Q: What does ML-r2SCAN+rVV10 give for a-Mg0.67W0.25In0.08O1.54 (remark: a learned potential made the glass)?
A: The elastic modulus (E) is 95 GPa.

Q: What does ML-r2SCAN+rVV10 give for amorphous Cu63Sc37 oxide (remark: a learned potential made the glass)?
A: The elastic modulus (E) is 97 GPa.

Task: estimate the ML-r2SCAN+rVV10 result for a-Ta0.57W0.37Lu0.06O2.625 (remark: a learned potential made the glass).
Answer: elastic modulus (E) 60 GPa

Q: What does ML-r2SCAN+rVV10 give for a-SiZrOxNy (Si:Zr = 70:30, O:N = 50:50) (remark: a learned potential made the glass)?
A: The elastic modulus (E) is 144 GPa.

Q: What does ML-r2SCAN+rVV10 give for a-Al0.11Ge0.29Te0.46S0.14 (remark: a learned potential made the glass)?
A: The elastic modulus (E) is 26.9 GPa.

Q: What does ML-r2SCAN+rVV10 give for a-Nb0.75Zr0.19Si0.06O2.375 (remark: a learned potential made the glass)?
A: The elastic modulus (E) is 75 GPa.

Task: estimate the ML-r2SCAN+rVV10 result for amorphous Fe70N22Nb8 at 3.114 g/cm³ (remark: a learned potential made the glass).
Answer: elastic modulus (E) 299 GPa

Q: What does ML-r2SCAN+rVV10 give for a-As0.2Sb0.44Te0.23Se0.13 (remark: a learned potential made the glass)?
A: The elastic modulus (E) is 24.7 GPa.

Q: What does ML-r2SCAN+rVV10 give for a-Ti0.45Nb0.29Bi0.26O2.015 (remark: a learned potential made the glass)?
A: The elastic modulus (E) is 84 GPa.

Task: estimate the ML-r2SCAN+rVV10 result for a-Hf0.85Y0.09Ti0.06O1.955 (remark: a learned potential made the glass).
Answer: elastic modulus (E) 146 GPa

Task: estimate the ML-r2SCAN+rVV10 result for amorphous Ga43Si42W15 oxide (remark: a learned potential made the glass).
Answer: elastic modulus (E) 55 GPa

Task: estimate the ML-r2SCAN result for Fe0.53Ti0.34B0.13 amorphous alloy (remark: a learned potential made the glass; the modulus is about 15% above a fully relaxed glass's).
Answer: elastic modulus (E) 134 GPa

Q: What does ML-r2SCAN+rVV10 give for a-SiHfOxNy (Si:Hf = 93:7, O:N = 41:59) (remark: a learned potential made the glass)?
A: The elastic modulus (E) is 179 GPa.

Task: estimate the ML-r2SCAN+rVV10 result for In0.67B0.33 amorphous alloy (density 2.476 g/cm³) (remark: a learned potential made the glass).
Answer: elastic modulus (E) 84 GPa

Q: What does ML-r2SCAN+rVV10 give for a-As0.13Sb0.09Te0.17Se0.61 (remark: a learned potential made the glass)?
A: The elastic modulus (E) is 16.3 GPa.

Task: estimate the ML-r2SCAN+rVV10 result for a-B-N-H-Si (18 at.% N, 17 at.% H and 10 at.% Si, balance B, density 1.953 g/cm³) (remark: a learned potential made the glass).
Answer: elastic modulus (E) 140 GPa